Estimates, from a fitted model

Columns: ML-estimated Vickers hardness [GPa]; ML-estimated elastic modulus E [GPa]; ML-estimated total thermal conductivity [W/(cm K)]
Hf0.65Nb0.35B2 is 20.2 556 0.9
Cs2ZrGe5PtN6 is 7.6 121 0.031
Ti0.34Zr0.66O2 is 9.2 231 0.037
Ta0.94W0.06Sb is 4.55 186 0.068
Ti0.63V0.37C is 33.2 477 0.28
Al4CoFeMgPd is 5.9 174 0.15
KSb2S6I is 0.99 26.3 0.009
NaB6 is 22.8 208 0.35
EuDyCuS3 is 2.31 83 0.014
GeRe3 is 10.0 279 0.13
Pd0.6528Ti0.3072V0.21Cr1.83 is 6.6 197 0.054
TaV2C3 is 32.4 488 0.27
Sr4Cu6N2O15 is 3.73 85 0.018
Fe1.4In0.6O3 is 8.8 194 0.09
NaZr2ZnCl11 is 1.43 22.3 0.0077
Se3Cu3P2 is 2.85 65 0.026